Calculated results with some random noise added

According to approximate HSE06, migration of the Zn interstitial in hexagonal Si3N4 [No. 176] (β-phase, net charge 0) has a [0 0 1] migration barrier of 0.14 eV.